Crystal & Symmetry & Case & Method & Result \\
\hline
tetragonal Al3 B3 Li2 N2 Na2 O8 & #119 & - & ML-PBE0, of the electrons alone, at long wavelengths & n_max − n_min 0.04 \\
orthorhombic Cs1 Ge1 Li1 Se3 & #63 & - & ML-HSE & predicted fundamental gap including spin–orbit effects 2.0 eV \\
monoclinic Ag2 F11 Ta1 Xe1 & #8 & - & ML-r2SCAN+rVV10 & net spin moment 0.00 μ_B/atom \\
La5Co4Ga & P4/mmm & - & ML-r²SCAN & electronic density of states at the Fermi level N(EF) 0.48 per eV per atom \\
monoclinic Ag8 Cd4 Hf1 Se8 Si3 Te8 & #5 & - & ML-r2SCAN+rVV10 & cohesive energy Ec 3.3 eV/atom \\
monoclinic Cs1 Na1 Pd1 Sb2 & #14 & - & ML-HSE & predicted fundamental gap including spin–orbit effects 0.9 eV \\
orthorhombic Ca2 N3 P3 Sn4 & #19 & at 300 K & ML-r²SCAN & κ-weighted median phonon relaxation time 14 ps \\
tetragonal In2 Ir4 P1 Si3 & #115 & - & ML-r²SCAN & bulk modulus B 190 GPa \\
Sb2HgSiTe4 & Pmn21 & - & ML-r²SCAN & electron effective mass mn* (density of states) 0.6 m0 \\
rhombohedral Ag17 Y2 & #166 & - & ML-r²SCAN & B/G 3.6 \\
monoclinic Fe2 O7 Sb1 Ti1 & #12 & - & ML-r2SCAN+U and HSE06 & IIR of the strongest band 2062 km/mol \\
tetragonal Au1 La1 O1 Pb1 & #129 & - & ML-r²SCAN & Im ε_inter at ħω = 2 eV 10 \\